| Crystal | Space group | System | Theory | Remark | Result |
|---|---|---|---|---|---|
| H in Cu at 900 K | - | - | ML-r²SCAN | - | grain boundary segregation free energy -0.19 eV |
| a-ZnO-Ta2O5-HfO2 (molar ratio 67.1:22:11) | - | - | ML-r²SCAN | a learned potential made the glass | ε_s 17.0 |
| a-K2O-ZnO-P2O5 (molar ratio 34.8:51.9:13.3) | - | - | ML-r2SCAN+rVV10 | a learned potential made the glass | E-modulus 36.8 GPa |
| AgMg(110) coating on SiO2(100) (rutile type) | - | - | ML-r2SCAN+rVV10 | this method failed a lab check | work of separation 0.35 J/m² |
| Sb(0001)/ML Bi2Te3 contact | - | - | ML-r2SCAN+rVV10 | - | work per unit area to rigidly separate the interface 0.29 J/m² |
| MgHfSiO5 | C2/c | (100) surface, from the bulk band edges | ML-r²SCAN | - | ionization energy 7.40 eV |
| Mg(0001) on a Cu2SnS3(010) substrate | - | - | ML-r2SCAN+rVV10 with HSE06 band edges | this method failed a lab check | Φ_Bn -0.18 eV |
| amorphous Zn0.7Si0.3O1.3 on 4H-SiC | - | - | ML-r2SCAN with hybrid band edges | a learned potential made the glass; this method failed a lab check | conduction band offset (Zn0.7Si0.3O1.3 relative to 4H-SiC) -0.49 eV |
| TlAuF6 | R-3, #148 | - | ML-r²SCAN | - | ε(0) 7.0 |
| BaCaPrBiO6 | P-1 | (1-10) surface | an ML model of the study of adsorption in HSE06+D4 (starting from r2SCAN's structures) | - | ΔE_ads of H (HSE06-D4) -2.09 eV |
| Hf3ZrIn2Al2 | Pmmm | (112) surface | ML-r²SCAN | - | surface energy per unit area 1.58 J/m² |
| orthorhombic HoRhO3 | - | calculated at 300 K | ML-r2SCAN+U | - | isotopically pure lattice thermal conductivity 5.7 W/m-K |
| PbAs2S4 in bilayer form | - | - | ML-r2SCAN+rVV10 | this method failed a lab check | work of separation 0.296 J/m² |
| Fe(PO3)2(110) surface | C2/c, #15 | - | ML-r2SCAN+U+rVV10 | - | surface energy per unit area 0.69 J/m² |
| SrLa4Zn5 | P4/mmm, #123 | La/Zn site exchange, charge: 0 | ML-r²SCAN | - | formation energy of a close antisite pair 1.76 eV |
| Mo(110) on Ca-ended CaTiO3(010) (orthorhombic perovskite structure) | - | - | ML-r2SCAN+rVV10 with HSE06 band edges | - | Φ_Bn 0.35 eV |
| LaYbYHfSe6(2-1-16) surface | R3, #146 | - | ML-r²SCAN | - | surface energy per unit area 0.60 J/m² |
| Rb2Zn2ThSeO4 | Cmcm, #63 | - | ML-r²SCAN | - | ion-clamped dielectric constant (r²SCAN) 3.86 |
| ZnFe2O4 | Imma | Zn migration by the interstitial mechanism, charge: 2, path: the easiest | ML-r2SCAN on a learned potential's paths | - | activation barrier for hopping 0.16 eV |
| Mn2HOBr | C2 | - | ML-r2SCAN+rVV10 | - | enthalpy of formation -1.14 eV/atom |
| β-Al0.75In0.5Ga0.75O3/β-Al0.25In0.25Ga1.5O3 on β-Al0.75In0.5Ga0.75O3(−201) | - | - | an ML model of a dielectric-dependent hybrid with spin–orbit coupling | this method failed a lab check | electron barrier from β-Al0.75In0.5Ga0.75O3 into β-Al0.25In0.25Ga1.5O3 -0.19 eV |
| Cu2CdSnTe4(101) on Ca2SiO4(010) | - | - | ML-r2SCAN+rVV10 | this method failed a lab check | work of separation 0.77 J/m² |
| Ba2LaPd9(10-14) surface | R-3m, #166 | - | ML-r²SCAN | - | fluorine adsorption energy calculated with the r²SCAN functional -1.97 eV |
| Os(0001) coating on Mg-terminated cubic perovskite-structured KMgF3(001) | - | - | ML-r2SCAN+rVV10 | this method failed a lab check | work of separation 0.56 J/m² |